The following values are all machine-learning estimates of the named functional's results, rather than calculations or measurements. Some random noise has been added.

In the case of one Cu atom in an interstitial position attached to a cluster of two C substituted next to a vacancy in diamond-cubic Ge (Fd-3m, #227), the attachment energy (one extra neutral interstitial joining a neutral cluster, positive if bound) from estimated HSE06 is 3.7 eV.
Evaluating the attachment energy (one extra neutral interstitial joining a neutral cluster, positive if bound) for the defect in silicon-I made by adding the Co_i defect to the B4V cluster with estimated HSE06 gives about 1.66 eV.
Result for a defect pair of the vanadium interstitial and Ba incorporated on the Si sublattice in zinc blende SiGe (F-43m, no. 216, alloy in an ordered configuration), estimated HSE06 level, association energy (> 0 is attractive) for neutral pair from neutral constituents: 1.98 eV.
According to estimated HSE06, the E$_{bind}$ (energy released on pairing) for neutral defects for the beryllium-iron pair (Be$_{\mathrm{Si}}$–Fe$_{\mathrm{i}}$) in zinc-blende Si$_{0.5}$Ge$_{0.5}$ (F-43m, #216, an ordered alloy) equals about 1.7 eV.
Estimated HSE06 | a nearest-neighbor As_Si–Ba_Ge pair in zinc-blende SiGe (an ordered alloy) | binding energy (neutral pair from neutral constituents, > 0 is attractive) | 2.08 eV
The short answer is that the estimated HSE06 complex binding energy for neutral pair from neutral constituents (positive = bound) for Be on Ge's site next to Cu on Ge's site in diamond-cubic Ge (Fd-3m) is 0.32 eV.
Q: What is the estimated HSE06 complex binding energy for neutral defects (positive means attraction) for a B substitutional neighboring a Cl substitutional (B_{Si}–Cl_{Si}) in diamond cubic elemental silicon? A: 1.5 eV.
For In on Ge's site next to interstitial W in zinc-blende SiGe (F-43m, an ordered alloy), we find the estimated HSE06 binding energy (positive if they attract) (between neutral defects) to be 1.5 eV.
With exchange and correlation described by estimated HSE06, the pair binding energy (positive if bound) for neutral pair from neutral constituents for the Ta–H complex (Ta(Si)–Hᵢ) in diamond cubic silicon is about 1.69 eV.
For interstitial Mo trapped by a single BV defect in Ge, we find the estimated HSE06 interstitial detachment energy (cost of moving the added interstitial far from the cluster, all species neutral) to be about 4.1 eV.
The predicted stepwise interstitial binding energy for the defect in diamond-cubic Ge (Fd-3m) made by adding the W interstitial to a vacancy with four Sb on neighbouring lattice sites (remark: all defects neutral), using estimated HSE06, is 1.5 eV.
Turning to the Be_Ge-W_i associate in zinc-blende Si0.5Ge0.5 (F-43m, atomically ordered alloy), the estimated HSE06 binding energy E_b (positive = bound) for neutral pair from neutral constituents amounts to 1.3 eV.
Q: What is the estimated HSE06 binding energy of the complex (neutral pair from neutral constituents, isolated defects minus complex) for the bismuth-sulfur pair (Bi_Si–S_Si) in Si? A: 0.99 eV.
If estimated HSE06 is used for a vacancy decorated with two As and one In on adjacent substitutional sites in germanium (Ge), the resulting full dissociation energy (cost of separating the cluster into a vacancy and individual dopants, all neutral) is 4.4 eV.
Estimated interstitial trapping energy for Al at an interstitial site trapped by the Sb3V cluster in silicon (remark: all defects neutral) (estimated HSE06): 4.0 eV.
